Estimates, from a fitted model

For each compound: ML-estimated elastic constant C44 [GPa]; ML-estimated Debye temperature [kelvin]
EuTi0.89Nb0.11O3 104, 518
Sr2SnSe3 26.8, 226
ZrAl12 47.7, 451
Cl3In 6.5, 166
ZnH 30.9, 331
CsMg13 16.5, 332
Tl3SbTe3 9.1, 101
ErW7 100, 320
YNi2B2N 81, 508
Se0.8O0.2 11.8, 156
LiI0.92Be0.08 13.3, 195
Ba7H12Br2 (P-6) 17.9, 236
YNi4.14Ga0.86 66, 380
TlInO2 26.0, 245
SiGeAu4 28.8, 156
Ta0.06W0.94 153, 374